All results below come from a machine-learned surrogate that estimates what the named method would give; none is a calculation or measurement. Some random noise has been added.

Within surrogate r2SCAN, the separation energy per unit area (after relaxation, impurity kept on the side that minimizes the energy) for Ru(0001) on OsO2(110) (rutile type) with fluorine at a coverage of 1/2 ML trapped beneath the film (remark: not checked against measurements) comes to 1.0 J/m².
With the surrogate r2SCAN functional, the work of separation (relaxed, with the impurity staying on whichever surface gives the lower energy) for Ru(0001)/PdCoO2(01-12) (delafossite type) with 7.3 atoms of boron per square nanometre between film and substrate (remark: not checked against measurements) works out to 2.5 J/m².
If you need the separation energy per unit area (after relaxation, impurity kept on the side that minimizes the energy) for an overlayer of Ni(001) on SiC(110) (zinc blende structure) with 3.7 atoms of boron per square nanometre at the buried interface (remark: this method failed its lab check), surrogate r2SCAN+rVV10 gives about 3.6 J/m².
System: Mo2C(101) (ζ-Fe2N type) coated with Mo(110), with titanium at a coverage of 0.92 ML at the boundary (remark: this method has passed no lab check, and failed one on pairs that react); functional: surrogate r2SCAN+rVV10; work of adhesion (energy per area to part the interface into relaxed surfaces, leaving the impurity where the energy is lower): 5.0 J/m².
Within the surrogate r2SCAN approximation, the relaxed film-substrate work of separation for Cu(111)/RuO2(110) (rutile type) with 1.0e15 atoms/cm² of chlorine between film and substrate (remark: not checked against measurements) takes the value 0.6 J/m².
